According to an ML model of a dielectric-dependent hybrid + spin-orbit coupling, the PbTi0.5Zr0.5O3/YLu0.25In0.75O3 heterojunction grown on LaScO3(001) (remark: this method failed a lab check) has a conduction-band offset (YIn0.75Lu0.25O3 minus PbZr0.5Ti0.5O3) of 1.33 eV.
At the ML model of a dielectric-dependent hybrid + spin-orbit coupling level, the β-AlGa0.75In0.25O3/β-Al0.5In0.25Ga1.25O3 heterojunction grown on β-AlGaO3(−201) (remark: this method failed a lab check) shows a conduction-band offset (β-Al0.5In0.25Ga1.25O3 minus β-AlIn0.25Ga0.75O3) of -0.37 eV.
At the ML model of a dielectric-dependent hybrid + spin-orbit coupling level, the La0.5Bi0.5Al0.75Sc0.25O3/Ba0.5Ca0.5Sn0.75Ge0.25O3 heterojunction grown on BaSn0.25Ti0.75O3(001) (remark: this method failed a lab check) shows a conduction-band offset (Ba0.5Ca0.5Sn0.75Ge0.25O3 minus La0.5Bi0.5Al0.75Sc0.25O3) of -1.61 eV.
According to an ML model of a dielectric-dependent hybrid + spin-orbit coupling, β-Al0.75In0.5Ga0.75O3/β-AlIn0.25Ga0.75O3 on β-Al0.75Ga1.25O3(−201) (remark: this method failed a lab check) has a conduction-band offset (β-AlIn0.25Ga0.75O3 minus β-Al0.75In0.5Ga0.75O3) of 0.49 eV.
At the ML model of a dielectric-dependent hybrid + spin-orbit coupling level, the β-Ga0.5Al1.5O3/β-AlGa0.75In0.25O3 heterojunction grown on β-Al0.75Ga1.25O3(010) (remark: this method failed a lab check) shows a conduction-band offset (β-AlIn0.25Ga0.75O3 minus β-Al1.5Ga0.5O3) of -0.95 eV.
At the ML model of a dielectric-dependent hybrid + spin-orbit coupling level, CaTiO3/CaZrO3 on K0.5Ag0.5NbO3(001) (remark: this method failed a lab check) shows a conduction-band offset (CaZrO3 minus CaTiO3) of 1.89 eV.
At the ML model of a dielectric-dependent hybrid + spin-orbit coupling level, the β-Al0.75In0.5Ga0.75O3/β-Ga0.75Al1.25O3 heterojunction grown on β-Al0.25In0.25Ga1.5O3(010) (remark: this method failed a lab check) shows a conduction-band offset (β-Al1.25Ga0.75O3 minus β-Al0.75In0.5Ga0.75O3) of 1.24 eV.
According to an ML model of a dielectric-dependent hybrid + spin-orbit coupling, the Pb0.5Ba0.5HfO3/Sr0.5Pb0.5Hf0.75Sn0.25O3 heterojunction grown on BaSnO3(001) (remark: this method failed a lab check) has a conduction-band offset (Sr0.5Pb0.5Hf0.75Sn0.25O3 minus Ba0.5Pb0.5HfO3) of 0.21 eV.
According to an ML model of a dielectric-dependent hybrid + spin-orbit coupling, the β-Ga1.25Al0.75O3/β-AlGa0.5In0.5O3 heterojunction grown on β-Al0.25In0.25Ga1.5O3(−201) (remark: this method failed a lab check) has a conduction-band offset (β-AlIn0.5Ga0.5O3 minus β-Al0.75Ga1.25O3) of -0.18 eV.
According to an ML model of a dielectric-dependent hybrid + spin-orbit coupling, the β-Ga1.5Al0.5O3/β-Al1.25In0.25Ga0.5O3 heterojunction grown on β-Al0.75In0.25GaO3(010) (remark: this method failed a lab check) has a conduction-band offset (β-Al1.25In0.25Ga0.5O3 minus β-Al0.5Ga1.5O3) of 0.26 eV.
According to an ML model of a dielectric-dependent hybrid + spin-orbit coupling, LaScO3/PbSnO3 on AgSbO3(001) (remark: this method failed a lab check) has a conduction-band offset (PbSnO3 minus LaScO3) of -2.53 eV.
According to an ML model of a dielectric-dependent hybrid + spin-orbit coupling, β-AlGaO3/β-Ga2O3 on β-In0.25Ga1.75O3(010) (remark: this method failed a lab check) has a conduction-band offset (β-Ga2O3 minus β-AlGaO3) of -1.02 eV.